Crystal & Space group & Case & Functional & Remark & Result \\
\hline
a-Hf$_{0.37}$Si$_{0.29}$B$_{0.18}$Ba$_{0.16}$O$_{1.75}$ & - & - & ML-r2SCAN+rVV10 & a learned potential made the glass & formation energy E$_{f}$ -3.27 eV per atom \\
ScAu$_{2}$Zn & Fm$\bar{3}$m & - & ML-r2SCAN & - & bare plasma frequency ω$_{pl}$ 6.59 eV \\
W (110) coating on fluorite-type ThO$_{2}$ (110) & - & - & ML-r2SCAN+rVV10 & this method failed a lab check & interfacial cleavage energy 1.48 J m⁻² \\
Sc3IrGa5 & P-62m & - & ML-r2SCAN & - & ΔE$_{f}$ -0.81 eV per atom \\
MgCd3S4 & P-43m & (111) surface & ML-r2SCAN & - & surface energy σ 0.70 J m⁻² \\
YP$_{5}$ & P2$_{1}$/m & H$_{\mathrm{i}}$ & ML-r2SCAN with HSE06 band edges & further charges may be stable & (+/0) CTL above the VBM 0.66 eV \\
Ir$_{2}$Zn$_{5}$ & R$\bar{3}$m & vacancy-mediated Zn self-diffusion, path: the easiest & ML-r2SCAN on a learned potential's paths & - & diffusion energy barrier 0.53 eV \\
crystalline Ti$_{3}$HfN$_{4}$/a-Al$_{2}$O$_{3}$ stack, with 4.5 interfacial O atoms per nm² & - & - & ML-r2SCAN & a learned potential made the glass & work of adhesion W$_{ad}$ for rigid separation 4.09 J m⁻² \\
a-Sm$_{0.6}$Ga$_{0.4}$O$_{1.5}$ on ML WSe$_{2}$ & - & - & ML-r2SCAN with hybrid band edges & a learned potential made the glass; this method failed a lab check; 4f levels left out & ΔE$_{c}$ (Sm$_{0.6}$Ga$_{0.4}$O$_{1.5}$ minus WSe$_{2}$) 1.78 eV \\
HgSiBr6 & Fm-3m & - & ML-HSE06 with spin-orbit coupling where it matters, over all directions & - & effective mass of electrons 0.270 m₀ \\
InAl$_{2}$N$_{3}$ & Cc & Al–In antisite pair, charge: 0 & ML-r2SCAN & - & energy required to interchange two atoms on nearby lattice sites 0.13 eV \\
a-W$_{0.9}$La$_{0.1}$O$_{x}$N$_{y}$ (N/(N+O) = 0.5) & - & - & ML-r2SCAN & a learned potential made the glass & static relative permittivity 19.0 \\
C$_{16}$H$_{10}$AgClMo$_{2}$O$_{4}$ & Pc & - & ML-r2SCAN+rVV10 & - & hole effective mass m$_{p}$* 9.0 m₀ \\
CrB (111) (Cmcm) deposited on Ru (0001) (P6$_{3}$/mmc) & - & - & ML-r2SCAN+rVV10 & this method failed a lab check & work of separation (WoS) 5.41 J m⁻² \\
Cu2Al2Te3Se & C2 & F on Te's site, in the growth that favours it most & ML-r2SCAN+rVV10 with HSE06 band edges & further charges may be stable & ΔH$_{f}$ (E$_{F}$ = E$_{VBM}$ + E$_{g}$/2) 2.67 eV \\
amorphous Si43La38Al19 oxynitride with 14% N & - & - & an ML model of a learned potential & - & specific mass 4.30 g cm⁻³ \\